Values estimated by a neural network for real and hypothetical materials.

Calculations on Cu₂MnO₄ in I4₁/amd, tetragonal with ML-r²SCAN+U and HSE06 yield a static dielectric constant of 11. With ML-r²SCAN and HSE06, we obtain for Cs₃SrBiZrTe₃ in P2₁, monoclinic a static dielectric constant of 8. Calculations on MgCo2S4 in Fd-3m with ML-r²SCAN and r²SCAN+rVV10 yield a static dielectric constant of 11. With ML-r²SCAN+U and HSE06, we obtain for MnGaFe₅Pb₄ClO₁₄ in P1̄, triclinic a static dielectric constant of 24.